Estimates, from a fitted model

For each compound: ML-estimated lattice part of the thermal conductivity [W m⁻¹ K⁻¹]; ML-estimated Debye characteristic temperature [K]; ML-estimated volume per atom [Å³]; ML-estimated energy of formation [eV/atom]
Na₂In₂SnSe₆ is 0.94 158 29.4 -0.78
Ba₃Mg₅Be₄Sb₈ is 2.48 260 27.0 -0.59
OsPd₃ is 7.2 337 14.36 0.09
Ag₃As (trisilver arsenide) is 0.64 195 17.70 0.03
Nb0.85Co0.5Cd0.5Sb is 2.58 278 19.57 -0.29
N₂S₅ is 3.30 210 21.2 0.33
Cs₃N is 0.64 86.5 43.8 -0.11
CuSnS₂ is 2.34 255 20.7 -0.46
Li₀.₁Na₀.₉AsSe₂ is 0.66 188 25.4 -0.61
Tl0.42Ag0.58InTe2 is 0.464 148 31.3 -0.34
Rb2SrZn7Sb6 is 0.86 178 27.5 -0.39
Cu0.26Ag0.74InTe2 is 1.39 168 31.9 -0.30
Pb₀.₄Sn₀.₆PS₃ [P2₁/c] is 0.78 201 22.9 -0.43
EuCdFe is 2.59 192 23.7 -0.13
Ca₂.₉Y₁.₁Bi₃ is 1.65 203 31.4 -1.02
HoAgSe₂ is 0.88 201 24.7 -1.36
CaAg₄As₂ is 0.70 191 19.67 -0.31
GeScTe3 is 1.79 188 29.9 -0.75
Ga3P6Ir3Au is 6.8 323 16.32 -0.54
Nb0.243Ta0.567CoSb is 3.10 334 17.79 -0.33
SFeSi is 21.2 658 13.35 -0.47
Sr₃AlGa₂Sb₅ is 1.02 220 30.2 -0.73
Be₃Sb₁.₅Bi₀.₄₆₅₅As₀.₀₂₄₅Te₀.₀₁ is 4.94 299 17.55 -0.01
FeAs6Rh is 7.3 373 17.91 -0.29